1. monoclinic C16H19OSi (Pc): ML-r2SCAN+rVV10 electron effective mass 5.8 electron masses